Machine-learning estimates, not calculations

{"formula": "zinc-blende SiGe", "sg": "F-43m", "case": "Be on Ge's site next to O on Ge's site, an ordered alloy", "xc": "estimated HSE06", "pairing energy for neutral defects (isolated defects minus complex) [eV]": 2.05}
{"formula": "wurtzite AlN", "sg": "P63mc", "case": "Y on Al's site next to interstitial Mn", "xc": "estimated HSE06", "pairing energy for Fermi energy at mid-gap (isolated defects minus complex) [eV]": 0.34}
{"formula": "zinc-blende gallium arsenide", "case": "defect pair of substitutional nitrogen on the arsenic site and manganese at an interstitial site", "xc": "estimated HSE06", "pairing energy for (N_{As}-Mn_{i})• from N_{As}× + Mn_{i}• (isolated defects minus complex) [eV]": 0.38}
{"formula": "wurtzite zinc oxide", "sg": "P6_3mc", "case": "defect pair of substitutional carbon on the oxygen site and substitutional lithium on the zinc site", "xc": "ML-estimated HSE06", "pairing energy for (C_{O}-Li_{Zn})• from C_{O}•• + Li_{Zn}′ (isolated defects minus complex) [eV]": 1.73}
{"formula": "3C-silicon carbide", "case": "silicon-vacancy-assisted migration of silicon-site ruthenium, 1+ charge state", "xc": "ML-r2SCAN", "migration barrier [eV]": 5.37}
{"formula": "h-boron nitride", "case": "defect pair of substitutional carbon on the boron site and substitutional sodium on the boron site", "xc": "surrogate HSE06", "pairing energy for neutral defects (isolated defects minus complex) [eV]": 3.86}
{"formula": "monoclinic HfO2", "sg": "P21/c", "case": "F on O's site next to Li on Hf's site", "xc": "surrogate HSE06", "pairing energy for (F_{O}-Li_{Hf})′′ from F_{O}• + Li_{Hf}′′′ (isolated defects minus complex) [eV]": 1.43}
{"formula": "rutile titanium dioxide", "case": "defect pair of an oxygen-on-titanium antisite defect and manganese at an interstitial site", "xc": "surrogate HSE06", "remark": "shallow levels aren't counted", "(3+/2+) CTL above the VBM [eV]": 1.56}
{"formula": "diamond-cubic Ge", "sg": "Fd-3m", "case": "Pt on Ge's site next to interstitial C", "xc": "ML-HSE06", "pairing energy for (Pt_{Ge}-C_{i})× from Pt_{Ge}× + C_{i}× (isolated defects minus complex) [eV]": 1.34}
{"formula": "periclase (magnesium oxide)", "case": "defect pair of substitutional titanium on the magnesium site and vanadium at an interstitial site", "xc": "estimated HSE06", "pairing energy for neutral defects (isolated defects minus complex) [eV]": 0.92}
{"formula": "ordered Hf0.5Zr0.5O2", "sg": "Pc", "case": "defect pair of substitutional arsenic on the zirconium site and substitutional carbon on the oxygen site, ordered arrangement of the alloy atoms", "xc": "ML-HSE06", "pairing energy for (As_{Zr}-C_{O})′′′ from As_{Zr}′ + C_{O}′′ (isolated defects minus complex) [eV]": 0.58}
{"formula": "α-Al2O3", "sg": "R-3c", "case": "Mo on Al's site next to P on O's site", "xc": "estimated HSE06", "remark": "shallow levels aren't counted", "(3+/2+) CTL above the VBM [eV]": 1.65}
{"formula": "wurtzite gallium nitride", "case": "defect pair of substitutional silicon on the nitrogen site and hydrogen at an interstitial site", "xc": "ML-estimated HSE06", "pairing energy for (Si_{N}-H_{i})× from Si_{N}′ + H_{i}• (isolated defects minus complex) [eV]": 1.37}
{"formula": "ceria (CeO2)", "case": "defect pair of substitutional indium on the cerium site and substitutional tantalum on the cerium site", "xc": "surrogate HSE06", "pairing energy for neutral defects (isolated defects minus complex) [eV]": 2.97}
{"formula": "beta-gallium oxide", "sg": "C2/m", "case": "defect pair of copper at an interstitial site and lithium at an interstitial site", "xc": "ML-HSE06", "pairing energy for (Cu_{i}-Li_{i})× from Cu_{i}′ + Li_{i}• (isolated defects minus complex) [eV]": 0.89}
{"formula": "orthorhombic yttrium fluoride", "case": "Br_{i} diffusion, 3+ charge state", "xc": "ML-estimated HSE06", "migration barrier [eV]": 1.68}
{"formula": "monoclinic zirconia", "sg": "P2_1/c", "case": "defect pair of substitutional copper on the zirconium site and manganese at an interstitial site", "xc": "ML-HSE06", "remark": "shallow levels aren't counted", "(2-/3-) CTL above the VBM [eV]": 4.43}
{"formula": "zinc-blende InP", "sg": "F-43m", "case": "Ga on P's site next to interstitial H", "xc": "estimated HSE06", "remark": "shallow levels aren't counted", "(2+/+) CTL below the CBM [eV]": 1.28}
{"formula": "tetragonal SrTiO3", "sg": "I4/mcm", "case": "Be on Ti's site next to Ca on Sr's site", "xc": "ML-HSE06", "pairing energy for Fermi level at the host's own trapped hole's level (isolated defects minus complex) [eV]": 0.25}
{"formula": "bixbyite indium oxide", "case": "C_{i} diffusion, 4+ charge state", "xc": "estimated HSE06", "migration barrier [eV]": 1.75}
{"formula": "zinc-blende GaP", "sg": "F-43m", "case": "Be on Ga's site next to C on P's site", "xc": "surrogate HSE06", "pairing energy for Fermi energy at the valence band edge (isolated defects minus complex) [eV]": -0.38}
{"formula": "sphalerite zinc telluride", "case": "defect pair of substitutional arsenic on the zinc site and substitutional nitrogen on the tellurium site", "xc": "estimated HSE06", "remark": "shallow levels aren't counted", "(0/2-) CTL above the VBM [eV]": 1.56}
{"formula": "InGaZnO4 (IGZO)", "sg": "P2/m", "case": "defect pair of substitutional hafnium on the indium site and substitutional strontium on the indium site, ordered arrangement of the alloy atoms", "xc": "ML-estimated HSE06", "pairing energy for (Hf_{In}-Sr_{In})• from Hf_{In}• + Sr_{In}× (isolated defects minus complex) [eV]": 0.24}
{"formula": "CuAu-I ordered In0.5Ga0.5As", "case": "defect pair of substitutional rhenium on the indium site and substitutional tungsten on the indium site, ordered arrangement of the alloy atoms", "xc": "ML-predicted HSE06", "pairing energy for Fermi energy at the conduction band edge (isolated defects minus complex) [eV]": 0.21}